Estimates only: a machine-learned model predicted what each named method would give, and no value below is a calculation or measurement. Some random noise has been added.

With exchange and correlation described by ML-HSE06 hybrid DFT, the pairing energy (positive means attraction) for neutral defects for interstitial Pd paired with a Te substitutional on O in hafnium zirconate (HfZrO$_4$) (Pc, modeled as an ordered alloy) is 1.0 eV.
The ML-r2SCAN meta-GGA number for the dopant segregation energy (positive if the dopant prefers the semiconductor interior to every interface site) of the Ca5Ge3/SiGe(110) heterointerface hosting the gold interstitial (remark: an idealized interface) is about -3.22 eV.
We consider the Mn_i-Pt_Ti associate in rutile titanium dioxide (P4_2/mnm, tetragonal), for which the ML-HSE06 hybrid DFT complex binding energy for neutral pair from neutral constituents (> 0 is attractive) is 2.21 eV.
Using ML-r2SCAN meta-GGA, we find that the bulk-to-interface segregation energy for YPt2 (relaxed from COD 2310882) on Ge(100) with one carbon atom in an interstitial position at the interface (remark: an idealized interface) is -2.44 eV.
